Estimates from a network trained on simulations for known or invented materials:

compound & method & specific interfacial energy [J/m^2] \\
\hline
Ni/InAlAs$_{2}$(110) Schottky contact & ML-r2SCAN & 0.77 \\
Tb/α-Ga$_{2}$O$_{3}$(0001) Schottky contact & ML-r2SCAN & -6.98 \\
TiOs/ZnO(000$\bar{1}$) Schottky contact & ML-r2SCAN & -0.64 \\
Sm/ZnS(001) Schottky contact & ML-r2SCAN & -3.97 \\